Estimates from a network trained on simulations for real and hypothetical materials (not simulated directly):

According to ML-r2SCAN+rVV10, bilayer YTe3 (remark: this method failed a lab check) has a work of separation of 0.380 J/m².

According to ML-r2SCAN+rVV10, bilayer RbGeSO3F3 (remark: this method failed a lab check) has a work of separation of 0.249 J/m².

At the ML-r2SCAN+rVV10 level, bilayer NiI2 (remark: this method failed a lab check) shows a work of separation of 0.228 J/m².

At the ML-r2SCAN+rVV10 level, bilayer Nb2S3 (remark: this method failed a lab check) shows a work of separation of 0.379 J/m².